## largely disordered BeHf on an a-ZrO2 substrate
ML-r2SCAN results
remark: a learned potential made the glass; this method failed a lab check
Φ_m,eff: 3.61 eV

## W3Al on an a-SiO2 substrate
ML-r2SCAN results
remark: a learned potential made the glass; this method failed a lab check
Φ_m,eff: 4.09 eV

## crystalline Zr3TaN4 on an a-Al2O3 substrate, with 2 O/nm² at the interface
ML-r2SCAN results
remark: a learned potential made the glass; this method failed a lab check
Φ_m,eff: 4.13 eV

## Co3Mo on an a-HfO2 substrate
ML-r2SCAN results
remark: a learned potential made the glass; this method failed a lab check
Φ_m,eff: 4.20 eV

## Ti3Os on an a-SiO2 substrate
ML-r2SCAN results
remark: a learned potential made the glass; this method failed a lab check
Φ_m,eff: 3.70 eV

## crystalline BaWC2 on an a-HfO2 substrate
ML-r2SCAN results
remark: a learned potential made the glass; this method failed a lab check
Φ_m,eff: 3.56 eV

## Ca3Rh on an a-Al2O3 substrate
ML-r2SCAN results
remark: a learned potential made the glass; this method failed a lab check
Φ_m,eff: 3.29 eV

## largely disordered Y3Os on amorphous ZrO2
ML-r2SCAN results
remark: a learned potential made the glass; this method failed a lab check
Φ_m,eff: 3.50 eV

## AuPt on amorphous HfSiO4
ML-r2SCAN results
remark: a learned potential made the glass; this method failed a lab check
Φ_m,eff: 5.33 eV

## crystalline TiVN2 on an a-Al2O3 substrate
ML-r2SCAN results
remark: a learned potential made the glass; this method failed a lab check
Φ_m,eff: 3.62 eV

## Ti3Ir on an a-ZrO2 substrate, with 7 O/nm² at the interface
ML-r2SCAN results
remark: a learned potential made the glass; this method failed a lab check
Φ_m,eff: 3.69 eV

## Pt3Y on an a-HfO2 substrate
ML-r2SCAN results
remark: a learned potential made the glass; this method failed a lab check
Φ_m,eff: 4.35 eV

## Ti3Y on an a-HfO2 substrate
ML-r2SCAN results
remark: a learned potential made the glass; this method failed a lab check
Φ_m,eff: 3.35 eV

## FeRu on amorphous HfO2 with 2 O/nm² between them
ML-r2SCAN results
remark: a learned potential made the glass; this method failed a lab check
Φ_m,eff: 4.56 eV

## crystalline TaMoC2 on an a-HfSiO4 substrate
ML-r2SCAN results
remark: a learned potential made the glass; this method failed a lab check
Φ_m,eff: 4.45 eV

## Sn3Zn on an a-HfO2 substrate
ML-r2SCAN results
remark: a learned potential made the glass; this method failed a lab check
Φ_m,eff: 4.16 eV

## Pt3Mo on an a-HfO2 substrate, with 7 O/nm² at the interface
ML-r2SCAN results
remark: a learned potential made the glass; this method failed a lab check
Φ_m,eff: 5.77 eV

## crystalline WYN2 on an a-SiO2 substrate
ML-r2SCAN results
remark: a learned potential made the glass; this method failed a lab check
Φ_m,eff: 3.59 eV

## RuMn on an a-SiO2 substrate
ML-r2SCAN results
remark: a learned potential made the glass; this method failed a lab check
Φ_m,eff: 4.32 eV

## largely disordered Mg3Mo on amorphous Al2O3
ML-r2SCAN results
remark: a learned potential made the glass; this method failed a lab check
Φ_m,eff: 3.40 eV

## ZnY on amorphous HfO2
ML-r2SCAN results
remark: a learned potential made the glass; this method failed a lab check
Φ_m,eff: 3.32 eV

## largely disordered La on an a-Al2O3 substrate
ML-r2SCAN results
remark: a learned potential made the glass; this method failed a lab check
Φ_m,eff: 3.36 eV

## crystalline Ti3WC4 on an a-HfSiO4 substrate, with 7 O/nm² at the interface
ML-r2SCAN results
remark: a learned potential made the glass; this method failed a lab check
Φ_m,eff: 4.26 eV

## BiMo on amorphous ZrO2
ML-r2SCAN results
remark: a learned potential made the glass; this method failed a lab check
Φ_m,eff: 4.30 eV